## Ga2TaO3 (gallium tantalum oxide) in P-31m
ML-r2SCAN+rVV10 results
volume: 14.7 Å³ per atom

## Y6CuTe2 (yttrium copper telluride) in P-62m
ML-r2SCAN+rVV10 results
volume: 27.0 Å³ per atom